Surrogate-model predictions

According to surrogate r2SCAN+rVV10, hexagonal CdS (10-10) grown on rhombohedral RbDyS2 (0001) has a work of separation of 0.33 J/m².
According to surrogate r2SCAN+rVV10, trigonal La2O2Se (01-11) grown on cubic AlAs (100) has a work of separation of 1.2 J/m².
According to surrogate r2SCAN+rVV10, α-CaF2 (111) grown on trigonal Pr2O2S (0001) has a work of separation of 1.52 J/m².
At the surrogate r2SCAN+rVV10 level, monoclinic TaSb2 (001) grown on cubic LaNi2 (111) shows a work of separation of 2.48 J/m².
At the surrogate r2SCAN+rVV10 level, cubic TiRu (110) grown on pyrite-type PdSb2 (111) shows a work of separation of 2.92 J/m².
At the surrogate r2SCAN+rVV10 level, Fdd2 Y3Ge5(001) on I41/amd Mo2N(001) shows a work of separation of 3.74 J/m².
At the surrogate r2SCAN+rVV10 level, FeSi-type RhSi (001) covered by Ba (110) (remark: this method has passed no lab check, and failed one on pairs that react) shows a work of separation of 2.18 J/m².
At the surrogate r2SCAN+rVV10 level, Pm-3m Ti3AlC(111) on Cmcm CsCuO(010) (remark: this method failed a lab check: work of separation) shows a work of separation of 0.76 J/m².
At the surrogate r2SCAN+rVV10 level, tetragonal TaRu (110) grown on NaCl-type TbAs (100) shows a work of separation of 2.56 J/m².
According to surrogate r2SCAN+rVV10, orthorhombic FeAl3Si2 (001) grown on hexagonal NdGa2 (10-12) has a work of separation of 2.69 J/m².
According to surrogate r2SCAN+rVV10, tetragonal CuAl2 (110) grown on hexagonal Tm (10-11) has a work of separation of 2.92 J/m².
According to surrogate r2SCAN+rVV10, fluorite-type BaF2 (110) covered by Pt (001) (remark: this method failed a lab check: a work of adhesion's change between two substrates) has a work of separation of 0.54 J/m².